Surrogate-model predictions

monoclinic HfO2 (P21/c), B substituting for Hf in the first coordination shell of Sr occupying one Hf site
functional: surrogate HSE06
binding energy at E_F = mid-gap: 0.58 eV

silicon, Al at a Si site paired with a Na_i interstitial
functional: ML-predicted HSE06
binding energy (positive if they attract) (Al_Si(-1) + Na_i(+1) → Al_Si–Na_i(0)): 0.57 eV